ML estimates for real and hypothetical materials.

Sr3TeSe2 (Immm) | ML-r²SCAN+SOC | linear spin-splitting coefficient of the conduction band 0.0000 eV Å
Fe(110)/OsB2(110) (ruthenium diboride structure) interface | ML-r²SCAN+rVV10 (remark: this method failed a lab check) | W_adh (upper limit 2 × metal surface energy) 4.65 J m⁻²
CaTaNb2O8 (Cmmm) | ML-r²SCAN | E_coh per atom 6.84 eV/atom
P-4m2 AlGaAs2(112) [zincblende (110)] on P42/mnm MgF2(100), fit 2 | ML-r²SCAN+rVV10 | shortest interatomic distance across the interface 1.81 Å
NaMgZnAlS4 (Amm2) | ML-r²SCAN and HSE06 | highest figure of merit for piezoelectric energy harvesting 2.12 GPa
Lu2Au2In (P4/mbm) | ML-r²SCAN | quasi-static Q_LSPR (−ε1/ε2) at 633 nm 0.47
LaY2HfHg4 (P2/m) | ML-r²SCAN | ε2^inter(5 eV) 6.49
Pd3GeAs (Pmc2_1) | ML-r²SCAN | quasi-static Q_LSPR (−ε1/ε2) at 633 nm 0.23